# Machine-learning estimates (not calculations)

When tetragonal VAl3Rb4K3F18 [I4/m, tetragonal] is calculated with ML-r2SCAN+U, the average volume per atom is 14.7 Å³ per atom.